# Values estimated by a neural network for known or invented materials (not simulated directly)

ML-r²SCAN + spin-orbit coupling predicts that ZnB3O4(OH)3 [P2_1/c, no. 14] has an electronic band gap at the r2SCAN+SOC level of 5.7 eV. ML-r²SCAN + spin-orbit coupling predicts that Ba8BeMo2N10 [Pnma, no. 62] has an electronic band gap at the r2SCAN+SOC level of 1.9 eV. ML-r²SCAN + spin-orbit coupling gives CaCdSi3O8 [P-1] an electronic band gap at the r2SCAN+SOC level of 4.3 eV. ML-r²SCAN + spin-orbit coupling predicts that Ge16H11ClN2O3 [P-1] has an electronic band gap at the r2SCAN+SOC level of 1.6 eV. ML-r²SCAN + spin-orbit coupling predicts that TlGaCl4 [Pnma] has an electronic band gap at the r2SCAN+SOC level of 4.6 eV. ML-r²SCAN + spin-orbit coupling gives CaSrBiSbO6 [R3, no. 146] an electronic band gap at the r2SCAN+SOC level of 2.8 eV. ML-r²SCAN + spin-orbit coupling gives C6H12N6O10Ca [P-1, no. 2] an electronic band gap at the r2SCAN+SOC level of 3.1 eV. ML-r²SCAN + spin-orbit coupling predicts that Na2NpCu2S4 [C2/m, no. 12] has an electronic band gap at the r2SCAN+SOC level of 0.6 eV. ML-r²SCAN + spin-orbit coupling gives LaAl2P2 [P2_1/c, no. 14] an electronic band gap at the r2SCAN+SOC level of 0.9 eV. ML-r²SCAN + spin-orbit coupling predicts that KMgInCl6 [P-31c, no. 163] has an electronic band gap at the r2SCAN+SOC level of 4.6 eV. ML-r²SCAN + spin-orbit coupling gives Ca4Sc2InGaO10 [P2, no. 3] an electronic band gap at the r2SCAN+SOC level of 3.7 eV. ML-r²SCAN + spin-orbit coupling gives K2Ag2ThSe4 [C2/m, no. 12] an electronic band gap at the r2SCAN+SOC level of 1.5 eV. ML-r²SCAN + spin-orbit coupling predicts that Si5H8N2O3 [P2_1, no. 4] has an electronic band gap at the r2SCAN+SOC level of 5.9 eV. ML-r²SCAN + spin-orbit coupling predicts that Co3SrP2N6 [P-1, no. 2] has an electronic band gap at the r2SCAN+SOC level of 0.6 eV. ML-r²SCAN + spin-orbit coupling predicts that TlAsO2F2 [Cmcm, no. 63] has an electronic band gap at the r2SCAN+SOC level of 3.4 eV. ML-r²SCAN + spin-orbit coupling predicts that O4H14I6N2Pb [P2_1/c, no. 14] has an electronic band gap at the r2SCAN+SOC level of 1.6 eV. ML-r²SCAN + spin-orbit coupling predicts that BaSbCuTe3 [P2_1/m, no. 11] has an electronic band gap at the r2SCAN+SOC level of 0.4 eV. ML-r²SCAN + spin-orbit coupling gives C15H8Br2OS [P2_1, no. 4] an electronic band gap at the r2SCAN+SOC level of 2.5 eV. ML-r²SCAN + spin-orbit coupling predicts that Ag3Se2S4I3 [R3m, no. 160] has an electronic band gap at the r2SCAN+SOC level of 1.2 eV. ML-r²SCAN + spin-orbit coupling gives Zr4TlAuBr11Cl5 [Pmma, no. 51] an electronic band gap at the r2SCAN+SOC level of 1.7 eV. ML-r²SCAN + spin-orbit coupling gives H2C9S2Cl7 [P-6, no. 174] an electronic band gap at the r2SCAN+SOC level of 0.9 eV. ML-r²SCAN + spin-orbit coupling gives Rb6S2Se [P31m, no. 157] an electronic band gap at the r2SCAN+SOC level of 2.2 eV. ML-r²SCAN + spin-orbit coupling gives hexagonal perovskite Ba3MgSb2O9 an electronic band gap at the r2SCAN+SOC level of 3.8 eV. ML-r²SCAN + spin-orbit coupling predicts that ordered BaTe0.5Se0.5 [P4_1, no. 76] has an electronic band gap at the r2SCAN+SOC level of 2.0 eV.